Predictions of a model fitted to DFT for real and hypothetical materials.

a film of RhGa on InAs(001) was studied in ML-r2SCAN with HSE06 band edges (remark: this method failed a lab check), where its electron barrier equals -0.33 eV.
La2SiO5 in C2/c, No. 15 was studied in ML-r2SCAN+rVV10, where its hole mass equals 4.3 m_e.
intermetallic TiPd2Cu2 in C2/m, No. 12 was studied in ML-r²SCAN, where its plasma frequency equals 3.84 eV.
Within ML-r²SCAN, Ag9Zn2Si2 (silver zinc silicide) in I-43m, No. 217 is found to have a plasma frequency of 4.47 eV.